Note: every value here is a machine-learned estimate of the named method's result; none was calculated or measured. Some random noise has been added.

As for the vacancy-centred ZnSi3V cluster in germanium, the full dissociation energy (cost of separating the cluster into a vacancy and individual dopants, all neutral) with ML-HSE06 comes out at 1.6 eV.
ML-r2SCAN | an overlayer of Ir(001) on TiO2-ended cubic perovskite-type BaTiO3(001) with 0.44 ML of Mn at the buried interface (remark: not checked against measurements) | relaxed separation work (lower of the values for leaving the impurity on the film or on the substrate) | 2.29 J/m²
Result for vanadium at an interstitial site at the BeAu (relaxed from COD 1510595)/Si(111) interface (remark: an idealized interface), ML-r2SCAN level, solute segregation energy (energy with the dopant at its preferred interface site less that with it in the semiconductor): about -2.28 eV.
The ML-r2SCAN+rVV10 relaxed work of separation (cost per unit area of detaching the film, with the impurity on the more favourable face) for Rh(111)/corundum-type Al2O3(0001) with N impurities at 1.2e15 cm⁻² between film and substrate (remark: this method failed a lab check: a work of adhesion's change between two substrates) is 1.11 J/m2.
The table lists the ML-HSE06 binding energy (separated minus paired, all defects neutral) for Ge (Fd-3m) containing Si at a site normally held by Ge and substitutional Hf as nearest neighbours as -0.03 eV.
The table lists the ML-r2SCAN dopant segregation energy (positive if the dopant prefers the semiconductor interior to every interface site) for an interstitial Pd atom at the Zr2Si/Si(111) interface (remark: an idealized interface) as -1.5 eV.
[ML-r2SCAN] The segregation energy (negative when the best interface site is more stable than a site inside the semiconductor) for the Ru2Si/SiGe(110) interface with interstitial Fe (remark: an idealized interface) is -1.72 eV.
Property: neutral binding energy (referenced to the two isolated neutral defects, positive if pairing is favoured); system: the nearest-neighbour pair of an adsorbed O atom and the Re-on-Mo substitution in monolayer MoS2; ML-HSE06 value: 1.1 eV.
Note that the ML-HSE06 defect-pair binding energy for substitutional Sr on the Ge site paired with substitutional In on the Ge site at nearest-neighbour distance in Ge (Fd-3m) (remark: all defects neutral) is 0.7 eV.
ML-HSE06 predicts the defect binding energy (pair and separate parts all uncharged, positive means bound) for an interstitial Co atom trapped at the N monovacancy in BN (F-43m) to be about 8.0 eV.
Turning to the Nb interstitial at the buried interface of NiGa-covered SiGe(110) (remark: an idealized interface), the ML-r2SCAN bulk-to-interface segregation energy amounts to -2.3 eV.
Our ML-HSE06 estimate of the interstitial detachment energy (cost of moving the added interstitial far from the cluster, all species neutral) for an interstitial Co atom attached to the vacancy-centred NV cluster in germanium is 3.23 eV.
